Fe3Mo on amorphous HfO2 with 2 O/nm² between them by ML-r2SCAN meta-GGA (remark: a learned potential made the glass; this method failed a lab check) => EWF 4.31 eV
largely disordered Tl3Ti/a-HfSiO4 gate stack, interfacial oxygen 7 nm⁻² by ML-r2SCAN meta-GGA (remark: a learned potential made the glass; this method failed a lab check) => EWF 4.61 eV
crystalline Nb3ZrN4/a-ZrO2 gate stack, interfacial oxygen 7 nm⁻² by ML-r2SCAN meta-GGA (remark: a learned potential made the glass; this method failed a lab check) => EWF 4.73 eV
Hf3Pb/a-Al2O3 gate stack, interfacial oxygen 4.5 nm⁻² by ML-r2SCAN meta-GGA (remark: a learned potential made the glass; this method failed a lab check) => EWF 3.77 eV
Be3Os on amorphous Al2O3 by ML-r2SCAN meta-GGA (remark: a learned potential made the glass; this method failed a lab check) => EWF 3.73 eV
AgOs/a-Al2O3 gate stack, interfacial oxygen 7 nm⁻² by ML-r2SCAN meta-GGA (remark: a learned potential made the glass; this method failed a lab check) => EWF 5.57 eV
La3W/a-HfO2 gate stack by ML-r2SCAN meta-GGA (remark: a learned potential made the glass; this method failed a lab check) => EWF 3.28 eV
Zn3Ti/a-SiO2 gate stack by ML-r2SCAN meta-GGA (remark: a learned potential made the glass; this method failed a lab check) => EWF 3.93 eV
Hf3Al/a-ZrO2 gate stack, interfacial oxygen 7 nm⁻² by ML-r2SCAN meta-GGA (remark: a learned potential made the glass; this method failed a lab check) => EWF 3.59 eV
SrTi/a-HfO2 gate stack by ML-r2SCAN meta-GGA (remark: a learned potential made the glass; this method failed a lab check) => EWF 3.26 eV
Lu3Si on amorphous ZrO2 with 2 O/nm² between them by ML-r2SCAN meta-GGA (remark: a learned potential made the glass; this method failed a lab check) => EWF 3.50 eV
Pt3Pb/a-Al2O3 gate stack, interfacial oxygen 2 nm⁻² by ML-r2SCAN meta-GGA (remark: a learned potential made the glass; this method failed a lab check) => EWF 5.25 eV
Ti3Y/a-HfSiO4 gate stack by ML-r2SCAN meta-GGA (remark: a learned potential made the glass; this method failed a lab check) => EWF 3.72 eV
VBe/a-HfO2 gate stack by ML-r2SCAN meta-GGA (remark: a learned potential made the glass; this method failed a lab check) => EWF 3.73 eV
crystalline Be3W on amorphous Al2O3 by ML-r2SCAN meta-GGA (remark: a learned potential made the glass; this method failed a lab check) => EWF 4.12 eV
crystalline Mo3ZnC4/a-Al2O3 gate stack, interfacial oxygen 4.5 nm⁻² by ML-r2SCAN meta-GGA (remark: a learned potential made the glass; this method failed a lab check) => EWF 4.46 eV
AlNi/a-SiO2 gate stack by ML-r2SCAN meta-GGA (remark: a learned potential made the glass; this method failed a lab check) => EWF 4.12 eV
crystalline CrHf on amorphous Al2O3 with 2 O/nm² between them by ML-r2SCAN meta-GGA (remark: a learned potential made the glass; this method failed a lab check) => EWF 3.54 eV
OsHf on amorphous HfO2 by ML-r2SCAN meta-GGA (remark: a learned potential made the glass; this method failed a lab check) => EWF 3.65 eV
crystalline HfTiN2/a-SiO2 gate stack by ML-r2SCAN meta-GGA (remark: a learned potential made the glass; this method failed a lab check) => EWF 3.30 eV
largely disordered Tl3Ru/a-Al2O3 gate stack, interfacial oxygen 4.5 nm⁻² by ML-r2SCAN meta-GGA (remark: a learned potential made the glass; this method failed a lab check) => EWF 4.78 eV
Ru3Pt/a-HfSiO4 gate stack, interfacial oxygen 2 nm⁻² by ML-r2SCAN meta-GGA (remark: a learned potential made the glass; this method failed a lab check) => EWF 5.20 eV
BeY on amorphous Al2O3 with 4.5 O/nm² between them by ML-r2SCAN meta-GGA (remark: a learned potential made the glass; this method failed a lab check) => EWF 3.23 eV
Pt3Tl/a-HfO2 gate stack by ML-r2SCAN meta-GGA (remark: a learned potential made the glass; this method failed a lab check) => EWF 4.66 eV